ML estimates for known or invented materials:

formula & symmetry & functional & remark & magnetic moment per atom [μB/atom] \\
\hline
Au2BePd & No. 123 & ML-r2SCAN meta-GGA & - & 0.00 \\
B16Sc15InO48 & R3 & ML-r2SCANh & - & 0.00 \\
B13Be2La & No. 12 & ML-r2SCAN+rVV10 & - & 0.00 \\
GaNi3Pr2 & No. 166 & ML-r2SCAN meta-GGA & 4f moments left out & 0.00 \\
BrH2O2Tm & No. 62 & ML-r2SCAN+D4 & 4f moments left out & 0.00 \\
AgAl2PS2 & No. 2 & ML-r2SCAN+rVV10 & - & 0.00 \\
Co2Cu4S10Sc3 & No. 44 & ML-r2SCAN meta-GGA & - & 0.00 \\
F6InMo & No. 2 & ML-r2SCAN+U & - & 0.25 \\